Estimated by a model fitted to DFT

Calculations on the tin(100)/Ti-ended titanium diboride (0001) interface with ML-r2SCAN+rVV10 (remark: this method has passed no lab check, and failed one on pairs that react) yield a reversible work per unit area to separate the interface into two free surfaces of 3.61 J/m².
Calculations on a rock-salt lithium fluoride (100)/orthorhombic osmium diphosphide (101) stack with ML-r2SCAN+rVV10 yield a work per unit area to separate the interface into two free surfaces of 0.28 J/m².
Calculations on a MAX-phase Ti2GaN(10-11)/half-Heusler ZrCoBi(100) stack with ML-r2SCAN+rVV10 (remark: this method failed a lab check: work of separation) yield a work per unit area to separate the interface into two free surfaces of 2.24 J/m².
Calculations on a delafossite PtCoO2(01-12)/monoclinic Ta2Te3(20-1) stack with ML-r2SCAN+rVV10 yield a work per unit area to separate the interface into two free surfaces of 0.83 J/m².
With ML-r2SCAN+rVV10, we obtain for F-43m ZnS(111)A on Pnma GaO2H(100) a work per unit area to separate the interface into two free surfaces of 0.38 J/m².
With ML-r2SCAN+rVV10, we obtain for a fcc gold(110)/zircon-type calcium chromate (100) stack (remark: this method failed a lab check: work of separation) a work per unit area to separate the interface into two free surfaces of 0.65 J/m².
Calculations on a rhombohedral SnSb2Te4(0001)/rhombohedral GST124(0001) stack with ML-r2SCAN+rVV10 yield a work per unit area to separate the interface into two free surfaces of 0.33 J/m².
With ML-r2SCAN+rVV10, we obtain for the platinum(001)/B-ended vanadium diboride (0001) interface (remark: this method has passed no lab check, and failed one on pairs that react) a reversible work per unit area to separate the interface into two free surfaces of 4.43 J/m².
Calculations on a cubic dysprosium dihydride (110)/tetragonal CoPt(100) stack with ML-r2SCAN+rVV10 yield a work per unit area to separate the interface into two free surfaces of 3.36 J/m².
Calculations on a cubic strontium zirconate (100)/orthorhombic strontium stannate (010) stack with ML-r2SCAN+rVV10 yield a work per unit area to separate the interface into two free surfaces of 3.13 J/m².
With ML-r2SCAN+rVV10, we obtain for a fcc platinum(111)/silica(100) [P41212] stack (remark: this method failed a lab check: work of separation) a work per unit area to separate the interface into two free surfaces of 2.1 J/m².
With ML-r2SCAN+rVV10, we obtain for a monoclinic arsenic triselenide (010)/hexagonal sodium phosphide (0001) stack a work per unit area to separate the interface into two free surfaces of 0.51 J/m².
With ML-r2SCAN+rVV10, we obtain for P4/mmm BaNb4O6(001) on P-3m1 Er2O2Se(01-11) (remark: this method failed a lab check: work of separation) a work per unit area to separate the interface into two free surfaces of 1.06 J/m².
Calculations on a cubic LaPd3(111)/hexagonal boron nitride (0001) stack with ML-r2SCAN+rVV10 (remark: this method failed a lab check: work of separation) yield a work per unit area to separate the interface into two free surfaces of 0.58 J/m².
Calculations on R-3m MoB2(10-14) on P63mc MgTe(11-20) with ML-r2SCAN+rVV10 (remark: this method failed a lab check: work of separation) yield a work per unit area to separate the interface into two free surfaces of 1.06 J/m².
Calculations on an orthorhombic SrNbO3(100)/titanium disilicide (111) [Fddd] stack with ML-r2SCAN+rVV10 yield a work per unit area to separate the interface into two free surfaces of 2.02 J/m².
With ML-r2SCAN+rVV10, we obtain for a cubic MgPd(100)/C15 LuIr2(100) stack a work per unit area to separate the interface into two free surfaces of 3.29 J/m².
With ML-r2SCAN+rVV10, we obtain for a cubic HfRu(100)/A-type neodymium oxide (0001) stack (remark: this method failed a lab check: work of separation) a work per unit area to separate the interface into two free surfaces of 2.03 J/m².
With ML-r2SCAN+rVV10, we obtain for the nickel(001)/hafnium germanate (112) interface (remark: this method failed a lab check: a work of adhesion's change between two substrates) a reversible work per unit area to separate the interface into two free surfaces of 2.19 J/m².
Calculations on the yttrium(0001)/magnesium tungstate (−111) interface with ML-r2SCAN+rVV10 (remark: this method failed a lab check: a work of adhesion's change between two substrates) yield a reversible work per unit area to separate the interface into two free surfaces of 2.66 J/m².
Calculations on K(110) on TaC(001) (rock salt structure) with ML-r2SCAN+rVV10 (remark: this method has passed no lab check, and failed one on pairs that react) yield a reversible work per unit area to separate the interface into two free surfaces of 0.78 J/m².
Calculations on a γ′-Cu3Al(001)/cubic thorium mononitride (100) stack with ML-r2SCAN+rVV10 yield a work per unit area to separate the interface into two free surfaces of 2.33 J/m².
With ML-r2SCAN+rVV10, we obtain for Fm-3m Co2FeAl(111) on Pnma Sr2Sn(101) (remark: this method failed a lab check: work of separation) a work per unit area to separate the interface into two free surfaces of 2.43 J/m².
Calculations on a fergusonite gadolinium niobate (22-1)/cubic silicon(111) stack with ML-r2SCAN+rVV10 yield a work per unit area to separate the interface into two free surfaces of 1.84 J/m².
With ML-r2SCAN+rVV10, we obtain for a cubic LaCd(111)/tetragonal barium titanate (100) stack (remark: this method failed a lab check: work of separation) a work per unit area to separate the interface into two free surfaces of 2.75 J/m².
With ML-r2SCAN+rVV10, we obtain for a CsCl-type NdCd(100)/rhombohedral nickel(II) sulfide (11-20) stack a work per unit area to separate the interface into two free surfaces of 3.89 J/m².
Calculations on a cubic trimolybdenum silicide (110)/CsCl-type YbPd(110) stack with ML-r2SCAN+rVV10 yield a work per unit area to separate the interface into two free surfaces of 2.98 J/m².
With ML-r2SCAN+rVV10, we obtain for a cubic LuRh2(111)/hexagonal vanadium aluminum carbide (0001) stack a work per unit area to separate the interface into two free surfaces of 5.15 J/m².
With ML-r2SCAN+rVV10, we obtain for a trigonal CaZn2As2(10-11)/tetragonal lanthanum oxyfluoride (001) stack a work per unit area to separate the interface into two free surfaces of 1.04 J/m².
With ML-r2SCAN+rVV10, we obtain for a hexagonal titanium(0001)/scheelite-type CaZnF4(101) stack (remark: this method failed a lab check: work of separation) a work per unit area to separate the interface into two free surfaces of 2.76 J/m².
Calculations on a bcc vanadium(110)/cubic lanthanum aluminate (110) stack with ML-r2SCAN+rVV10 (remark: this method failed a lab check: work of separation) yield a work per unit area to separate the interface into two free surfaces of 2.5 J/m².
With ML-r2SCAN+rVV10, we obtain for Pm-3m PrB6(111) on Pm-3m FeCo(110) a work per unit area to separate the interface into two free surfaces of 2.99 J/m².